Estimated by a model fitted to DFT

Q: What does surrogate r2SCAN+rVV10 give for Fm-3m Co2FeAl(111) on Pm-3n V3Sn(111)?
A: The work of separation is 5.62 J/m².

Q: What does surrogate r2SCAN+rVV10 give for Fm-3m Cu(100) on Cmcm TaB(111)?
A: The work of separation is 3.69 J/m².

Q: What does surrogate r2SCAN+rVV10 give for a tetragonal Zr$_3$Te(100)/cubic Cu$_3$Au(100) stack?
A: The work of separation is 2.94 J/m².

Q: What does surrogate r2SCAN+rVV10 give for a cubic Li$_2$S(111)/tetragonal AgAlSe$_2$(101) stack?
A: The work of separation is 0.39 J/m².

Q: What does surrogate r2SCAN+rVV10 give for a cubic ZrRu(110)/C54 RuAl$_2$(001) stack (remark: this method failed a lab check: work of separation)?
A: The work of separation is 3.84 J/m².

Task: estimate the surrogate r2SCAN+rVV10 result for C2/m TaAs2(20-1) on Pnma ZrGe(001).
Answer: work of separation 2.01 J/m²

Q: What does surrogate r2SCAN+rVV10 give for I-42m Ag2ZnSnS4(001) on I4/mmm Cs2HgO2(001)?
A: The work of separation is 0.48 J/m².

Task: estimate the surrogate r2SCAN+rVV10 result for an anti-K2NiF4-type Ca$_4$P$_2$O(001)/tetragonal AgTaF$_6$(001) stack.
Answer: work of separation 1.31 J/m²

Task: estimate the surrogate r2SCAN+rVV10 result for a hexagonal HfB$_2$(11$\bar{2}$0)/hexagonal La(0001) stack.
Answer: work of separation 3.41 J/m²

Q: What does surrogate r2SCAN+rVV10 give for a hexagonal PdTe(10$\bar{1}$0)/orthorhombic Sr$_3$GeO(100) stack (remark: this method failed a lab check: work of separation)?
A: The work of separation is 1.52 J/m².

Q: What does surrogate r2SCAN+rVV10 give for a tetragonal Ta$_4$N$_5$(001)/face-centered cubic Pt(100) stack?
A: The work of separation is 3.54 J/m².

Q: What does surrogate r2SCAN+rVV10 give for a trigonal Ti$_6$O(0001)/cubic SrCl$_2$(111) stack (remark: this method failed a lab check: work of separation)?
A: The work of separation is 1.1 J/m².

Task: estimate the surrogate r2SCAN+rVV10 result for a tetragonal TiH$_2$(101)/cubic Laves phase YRh$_2$(111) stack.
Answer: work of separation 2.41 J/m²

Q: What does surrogate r2SCAN+rVV10 give for a tetragonal InGaP$_2$(001) [zincblende (100)]/kesterite-type Cu$_2$ZnSnS$_4$(100) stack?
A: The work of separation is 1.26 J/m².

Q: What does surrogate r2SCAN+rVV10 give for an orthorhombic FeAl$_6$(100)/orthorhombic TiSi(110) stack?
A: The work of separation is 2.4 J/m².

Q: What does surrogate r2SCAN+rVV10 give for an orthorhombic ZrGe$_2$(010)/cubic ScSb(100) stack?
A: The work of separation is 1.52 J/m².